Within ML-HSE06, interstitial silicon in ordered Sr0.5Ca1.5Si in Pmc21 (remark: further charges may be stable) is found to have a transition level above valence band (+1/0) of 0.51 eV. Within ML-HSE06, a magnesium-on-vanadium antisite defect in V2Mg2O7 in P-1 (remark: further charges may be stable) is found to have a transition level above valence band (+1/0) of 1.50 eV. Praseodymium incorporated on the zinc sublattice in Zn2SrO3 in Immm was studied in ML-HSE06 (remark: further charges may be stable; 4f levels left out), where its transition level above valence band (+1/0) equals 3.00 eV. Vanadium incorporated on the calcium sublattice in PbSn3CaSe3S6 in P3m1 was studied in ML-HSE06 (remark: further charges may be stable), where its transition level above valence band (+1/0) equals 0.73 eV. Within ML-r2SCAN+rVV10 with HSE06 band edges, selenium incorporated on the arsenic sublattice in Ca6Sb2AsP in P21/c (remark: further charges may be stable) is found to have a transition level above valence band (+1/0) of 1.68 eV. Within ML-r2SCAN with HSE06 band edges, an indium-on-mercury antisite defect in In2HgCu2S5 in Cm (remark: further charges may be stable) is found to have a transition level above valence band (+1/0) of 0.71 eV. Nb on Zr's site in Mg4ZrN4 in P-1 was studied in ML-DD-RSH-CAM (remark: further charges may be stable), where its transition level above valence band (+1/0) equals 2.77 eV. Te on B's site in B2Te3 in Cc was studied in ML-r2SCAN+rVV10 with HSE06 band edges (remark: further charges may be stable), where its transition level above valence band (+1/0) equals 0.45 eV. The lithium interstitial in ZnO in P63mc was studied in ML-r2SCAN with HSE06 band edges (remark: further charges may be stable), where its transition level above valence band (+1/0) equals 2.44 eV. Interstitial Bi in ErNbBiNO8 in Pbcn was studied in ML-r2SCAN with HSE06 band edges (remark: further charges may be stable; 4f levels left out), where its transition level above valence band (+1/0) equals 3.09 eV. Mn on Ag's site in AgNO3 in R3c was studied in ML-r2SCAN with HSE06 band edges (remark: further charges may be stable), where its transition level above valence band (+1/0) equals 3.01 eV. Within ML-HSE06, Ti on Ta's site in TaPO5 in P21/c (remark: further charges may be stable) is found to have a transition level above valence band (+1/0) of 0.84 eV. Interstitial Se in Ra2SiSe4 in P21/m was studied in ML-HSE06 (remark: further charges may be stable), where its transition level above valence band (+1/0) equals 0.43 eV. A tellurium vacancy defect in KCsTe in P4/nmm was studied in ML-r2SCAN+rVV10 with HSE06 band edges (remark: further charges may be stable), where its transition level above valence band (+1/0) equals 2.21 eV. Within ML-r2SCAN with HSE06 band edges, chlorine incorporated on the selenium sublattice in Cu2BiLaO2Se2 in P4mm (remark: further charges may be stable) is found to have a transition level above valence band (+1/0) of 1.02 eV. Carbon incorporated on the phosphorus sublattice in Mg2BaP2 in P-3m1 was studied in ML-r2SCAN+rVV10 with HSE06 band edges (remark: further charges may be stable), where its transition level above valence band (+1/0) equals 0.20 eV.